Provenance: each value below was estimated by a machine-learned model emulating the named method, and none was calculated or measured. Some random noise has been added.

Based on ML-predicted r2SCAN+rVV10, the work of adhesion (energy per area to part the interface into relaxed surfaces, leaving the impurity where the energy is lower) for AgMg(110)/GaN(10-10) (wurtzite structure) with oxygen at an areal density of 12.2 nm^-2 between film and substrate (remark: this method failed its lab check) is estimated at about 0.6 J/m2.
The impurity-modified work of separation obtained with ML-predicted r²SCAN for the Ru(0001)/ZrO2(-111) (baddeleyite structure) junction incorporating 6.8e14 chlorine atoms per square centimetre (remark: not checked against measurements) is 0.3 J/m2.
The ML-predicted r²SCAN work of adhesion (energy per area to part the interface into relaxed surfaces, leaving the impurity where the energy is lower) for the Mo(110)/Y2Si2O7(110) (thortveitite structure) interface with 8.8 atoms/nm² of nitrogen (remark: not checked against measurements) is 0.50 J/m2.
We consider the Co(0001)/La2SiO5(100) (X1 oxyorthosilicate structure) junction incorporating 6.7 fluorine atoms per square nanometre (remark: not checked against measurements), for which the ML-predicted r²SCAN relaxed separation energy per unit area is 0.73 J/m2.
Using ML-predicted r²SCAN, we find that the relaxed separation work (lower of the values for leaving the impurity on the film or on the substrate) for the interface between Mg(0001) and YSi(010) (CrB structure) containing boron impurities at 1.3e15 cm⁻² (remark: not checked against measurements) is about 1.48 J/m2.
